Machine-learning estimates, not calculations

Fm-3m Cu(110) on Pm-3m Ni3Ge(110) | ML-r²SCAN+rVV10 | interfacial work of separation 4.9 J/m²
cubic HfRu(100) covered by β-Co(100) | ML-r²SCAN+rVV10 | interfacial work of separation 4.5 J/m²
cubic GaP(110) covered by HfO2(010) [Pbca] | ML-r²SCAN+rVV10 | interfacial work of separation 1.4 J/m²
Ni(111) in contact with TiSi(001) | ML-r²SCAN+rVV10 (remark: this method has passed no lab check, and failed one on pairs that react) | interfacial work of separation 3.8 J/m²
Pu2C3-type Y2C3(110) covered by face-centered cubic Pt(111) | ML-r²SCAN+rVV10 | interfacial work of separation 3.6 J/m²
P63/mmc La(0001) on I-42d ZnSnAs2(110) | ML-r²SCAN+rVV10 (remark: this method failed a lab check: work of separation) | interfacial work of separation 2.2 J/m²
P4/mmm FePt(001) on Cmcm YSi(111) | ML-r²SCAN+rVV10 | interfacial work of separation 4.1 J/m²
rhombohedral NiS(10-11) covered by monoclinic Ni3Sn4(100) | ML-r²SCAN+rVV10 | interfacial work of separation 2.4 J/m²
Zr(0001) on Co-ended CoSi(111) (FeSi structure) | ML-r²SCAN+rVV10 (remark: this method has passed no lab check, and failed one on pairs that react) | interfacial work of separation 4.2 J/m²
Ag(111) in contact with polar orthorhombic hafnia-structured HfO2(110) | ML-r²SCAN+rVV10 (remark: this method failed a lab check: a work of adhesion's change between two substrates) | interfacial work of separation 1 J/m²
Ag(001) on KCl(001) (rock salt structure) | ML-r²SCAN+rVV10 (remark: this method failed a lab check: a work of adhesion's change between two substrates) | interfacial work of separation 0.4 J/m²
P63/mmc Zn(0001) on P63/mmc Pm(0001) | ML-r²SCAN+rVV10 | interfacial work of separation 2.2 J/m²